Surrogate-model predictions

compound  theory  remark  interfacial work of separation [J/m²]
film of rhombohedral SrZrN$_{2}$(10$\bar{1}$4) on trigonal CdAs$_{2}$O$_{6}$(10$\bar{1}$0)  ML-r²SCAN+rVV10  -  1.68
film of cubic Mo$_{3}$Ge(111) on rhombohedral Ge$_{4}$As$_{2}$Te$_{7}$(0001)  ML-r²SCAN+rVV10  this method failed a lab check: work of separation  2.69
I-4 Ni3P(110) on F-43m LiAlGe(110)  ML-r²SCAN+rVV10  this method failed a lab check: work of separation  2
Cmcm TiSi2(010) on Fm-3m KF(100)  ML-r²SCAN+rVV10  this method failed a lab check: work of separation  0.42
film of hexagonal TiSe(10$\bar{1}$0) on orthorhombic Si$_{2}$CN$_{4}$(100)  ML-r²SCAN+rVV10  this method failed a lab check: work of separation  1.2
film of hexagonal VB$_{2}$(10$\bar{1}$1) on hexagonal Hf(10$\bar{1}$1)  ML-r²SCAN+rVV10  -  4.3
film of tetragonal Pd$_{4}$S(001) on anti-ThCr2Si2-type Gd$_{2}$BiO$_{2}$(101)  ML-r²SCAN+rVV10  -  2.33
film of delafossite PtCoO$_{2}$(01$\bar{1}$2) on tetragonal Bi$_{2}$O$_{2}$Te(103)  ML-r²SCAN+rVV10  this method failed a lab check: work of separation  1.14
Fm-3m Pd(100) on Fm-3m CaF2(111)  ML-r²SCAN+rVV10  this method failed a lab check: work of separation  0.52
film of monoclinic Nb$_{2}$Se(001) on cubic RhSi(110)  ML-r²SCAN+rVV10  -  1.42
film of orthorhombic Cr$_{3}$C$_{2}$(001) on A15 Nb$_{3}$Au(110)  ML-r²SCAN+rVV10  -  4.71
film of fcc Pd(111) on orthorhombic InSbS$_{3}$(001)  ML-r²SCAN+rVV10  this method failed a lab check: work of separation  1.69
film of zinc-blende BeTe(111)B on trigonal Li$_{2}$CeP$_{2}$(0001)  ML-r²SCAN+rVV10  -  0.91
P63/mmc Cr2AlC(0001) on Pnma AlO2H(100)  ML-r²SCAN+rVV10  this method failed a lab check: work of separation  0.78
film of hexagonal Tm(10$\bar{1}$0) on orthorhombic Sr$_{3}$GeO(010)  ML-r²SCAN+rVV10  this method failed a lab check: work of separation  1.66
TiN(001)/NbB(111) stack  ML-r²SCAN+rVV10  this method has passed no lab check, and failed one on pairs that react  2.48